Estimates for ideal, clean interfaces

| Formula | Method | Remark | Interface separation energy [J m⁻²] |
|---|---|---|---|
| tungsten (100) (Pm-3n)/Sc4C3 (100) (I-43d) | ML-r2SCAN+rVV10 | this method failed a lab check: work of separation | 4.52 |
| AlTi4N3 (0001) (P63/mmc)/titanium diantimonide (110) (I4/mcm) | ML-r2SCAN+rVV10 | - | 3.38 |
| hafnium (10-10) (P63/mmc)/rhodium (110) (Fm-3m) | ML-r2SCAN+rVV10 | - | 5.78 |
| Pmn21 Cu2MgSiS4(010) on Immm Li2PdO2(001) | ML-r2SCAN+rVV10 | - | 0.4 |